Rough figures, taken from calculations and perturbed at random.

Going by approximate hybrid DFT (HSE06), the segregation energy (from the interior of In0.5Al0.5As) for Te in place of As or P at the interface of In0.5Al0.5As on InP(001) (1.43×10¹⁴ per cm²) should be about -0.13 eV.
In the case of a pair made of Bi at a substitutional site and Ga at a substitutional site in diamond-cubic Ge (Fd-3m), the binding energy (positive if they attract) (between neutral defects) from approximate hybrid DFT (HSE06) is about 0.9 eV.
When a pair made of an Al-on-B substitution and a Be-on-B substitution in hexagonal BN is treated with approximate hybrid DFT (HSE06), the binding energy (positive if they attract) (between neutral defects) is 0.7 eV.
For Pnma Ca3SiO(100) on R-3m TlSbTe2(10-14), the work of separation at the approximate r²SCAN+rVV10 level of theory is about 1.51 J/m².
With exchange and correlation described by approximate DFT (r2SCAN), the migration barrier (along [0 0 1]) for diffusion of interstitial Ca in HfO2 (Pca21, polar orthorhombic, charge state +2) (remark: r2SCAN's barrier changed by +0.47 eV from the smaller supercell to the larger, so it may not be converged in the cell's size) is about 2.3 eV.
For 1L-GaTe/1L-PbI2 (remark: this method failed a lab check: barrier for holes), approximate r²SCAN+rVV10 with HSE06 band edges gives the hole barrier from the lower sheet into the upper as about -1.35 eV.
With the approximate hybrid DFT (HSE06) functional, the binding energy (positive if they attract) (between neutral defects) for a pair made of a C-on-O substitution and an Y-on-Al substitution in corundum (Al2O3) works out to 0.04 eV.
In this work, the transition level above valence band (-4/-6) for a pair made of a Ge-on-Zr substitution and the Zr vacancy in baddeleyite (ZrO2) (remark: Ge_Zr–v_Zr(-4) may not be converged; Ge_Zr–v_Zr(-6) may not be converged) at the approximate DFT (r2SCAN) level is about 4.1 eV.
As for Ga- or In-site Al at the In0.25Ga0.75N-on-GaN(0001) interface (2.85×10¹⁴ per cm²), the energy relative to the main interface site (in place of Ga, in the second atomic layer of In0.25Ga0.75N) with approximate hybrid DFT (HSE06) comes out at 0.04 eV.
Approximate hybrid DFT (HSE06) predicts the segregation energy (from the interior of GaAs) for Mn in place of Ga or In at the interface of In0.25Ga0.75As on GaAs(001) (1.56×10¹⁴ per cm²) to be -0.3 eV.
The hole barrier from the first layer into the second obtained with approximate HSE06 + spin-orbit coupling for Ge/Si0.6875Ge0.3125 on Si(001) is about 0.87 eV.
Approximate DFT (r2SCAN) puts the lowest energy found relative to the nearest pair (charge +1, 4.36 Å apart) for a pair made of an As-on-Si substitution and a Ti-on-Si substitution in 4H-SiC at -0.12 eV.
In the case of a pair made of a F-on-N substitution and an O-on-N substitution in wurtzite GaN (P63mc), the binding energy (positive if they attract) (F_N(0) + O_N(+1) → F_N–O_N(+1)) from approximate hybrid DFT (HSE06) is 0.78 eV.
The short answer is that the approximate hybrid DFT (HSE06) transition level below conduction band (-4/-5) for a pair made of a Ta-on-Hf substitution and an Y-on-Zr substitution in ordered Hf0.5Zr0.5O2 (Pc, an ordered alloy) (remark: some electrons of Ta_Hf–Y_Zr(-4) may be the host's own; some electrons of Ta_Hf–Y_Zr(-5) may be the host's own; Ta_Hf–Y_Zr(-5) may not be converged) is 0.24 eV.
[approximate hybrid DFT (HSE06)] The binding energy (positive if they attract) (between neutral defects) for Ga on Cd's site next to interstitial H in zinc-blende CdTe (F-43m) is about 1.72 eV.
What does approximate hybrid DFT (HSE06) give for the segregation energy (from the interior of Si) of carbon substituted for germanium or silicon at the interface of Si0.5Ge0.5 grown on Si(001) (1.69×10¹⁴ per cm²) (remark: the alloy is an ordered stand-in)? about 0.0 eV.
Note on vacancy-assisted diffusion of substitutional C on O sites in BeO (P63mc, wurtzite, charge state 0): migration barrier (within the (0 0 1) plane) with approximate hybrid DFT (HSE06) is about 2.87 eV.
The value we adopt for the approximate DFT (r2SCAN) segregation energy (from the interior of Ge) of Mg in place of Ge or Si at the interface of Ge on Si(001) (1.69×10¹⁴ per cm²) is about 0.10 eV.
